Surrogate-model predictions

1. zinc-blende GaSb, complex of Ge replacing a Ga atom and a H interstitial: ML-HSE06 binding energy for E_F pinned at the conduction band's bottom 0.61 eV
2. wurtzite BeO, Li_Be-V_O pair: ML-predicted HSE06 binding energy (positive if they attract) (Li_Be(-1) + v_O(+1) → Li_Be–v_O(0)) 1.62 eV